# Learned estimates of DFT results for known or invented materials (not simulated directly)

A (103) slab of orthorhombic HfCaO3 (space group Pnma, no. 62) was studied in ML-r2SCAN+rVV10, where its E_surf equals 1.71 J/m².
A (010) slab of orthorhombic Pd2RhS4 (space group Imma, no. 74) was studied in ML-r2SCAN+rVV10, where its E_surf equals 0.93 J/m².